A fitted model's guesses for materials that may not exist

With ML-DFT-r2SCAN, we obtain for Co5Al4 (I4/mmm) an elastic shear modulus of 108 GPa.
With ML-r2SCAN+U, we obtain for BeMgI4 (C2/m) an elastic shear modulus of 6 GPa.
With ML-r2SCAN+rVV10, we obtain for C11H10Br2O3 (P2_1) an elastic shear modulus of 6 GPa.
Calculations on Ir6GaAl5 (Cmmm) with ML-DFT-r2SCAN yield an elastic shear modulus of 121 GPa.
With ML-DFT-r2SCAN, we obtain for Eu3Tl2Hg4Pd27 (I4/mmm) an elastic shear modulus of 37 GPa.
With ML-DFT-r2SCAN, we obtain for C7H7NO4 (Pna2_1) an elastic shear modulus of 6 GPa.
With ML-r2SCAN+rVV10, we obtain for Cu2MgSnTe4 (P-42m) an elastic shear modulus of 19 GPa.
With ML-r2SCAN+rVV10, we obtain for ReIr2 (P-3m1) an elastic shear modulus of 240 GPa.
Calculations on La2InSn (R-3) with ML-DFT-r2SCAN yield an elastic shear modulus of 24 GPa.
Calculations on Cs2MnF5 (P3m1) with ML-r2SCAN+U yield an elastic shear modulus of 12 GPa.
Calculations on LiY2SbO6 (P21/c) with ML-DFT-r2SCAN yield an elastic shear modulus of 63 GPa.
Calculations on BaMg2TeSeS3 (P3) with ML-DFT-r2SCAN yield an elastic shear modulus of 15 GPa.